Values estimated by a neural network for real and hypothetical materials (not calculations):

When CaRh₂Au [P4/mmm, #123] is calculated with ML-r2SCAN meta-GGA, the shear sound velocity is 2.3 km/s.
We ran ML-r2SCAN meta-GGA on Ca₃Au₃Si [C2/m, #12] and found that its shear sound velocity is 1.8 km/s.
When Fr3Hg2Cl2F5 [I4/mmm] is calculated with ML-r2SCAN+rVV10, the shear sound velocity is 1.2 km/s.
We ran ML-r2SCAN+rVV10 on Ga₂SiSe₃ [P1̄, #2] and found that its shear sound velocity is 1.8 km/s.
When MgPt₆Al [Fm3̄m, #225] is calculated with ML-r2SCAN meta-GGA, the shear sound velocity is 2.3 km/s.
We ran ML-r2SCAN meta-GGA on ZrCrNi₆ [P6̄m2, #187] and found that its shear sound velocity is 2.9 km/s.
When KMgH₉C₂O₁₀ [P1̄, #2] is calculated with ML-r2SCAN meta-GGA, the shear sound velocity is 2.8 km/s.
When C₂₄H₂₀Br₂Bi₂O₄ [P1̄, #2] is calculated with ML-r2SCAN+rVV10, the shear sound velocity is 1.5 km/s.
We ran ML-r2SCAN meta-GGA on MgZr₂P₃Ru₃Pb₃ [P3m1, #156] and found that its shear sound velocity is 2.1 km/s.
When RhMgIr₄ [F4̄3m, #216] is calculated with ML-r2SCAN meta-GGA, the shear sound velocity is 2.7 km/s.
We ran ML-r2SCAN+U on Cs₅NpCrF₁₄ [Pbcn, #60] and found that its shear sound velocity is 1.4 km/s.
We ran ML-r2SCAN meta-GGA on GaTa₇O₁₉ [P6̄c2, #188] and found that its shear sound velocity is 2.6 km/s.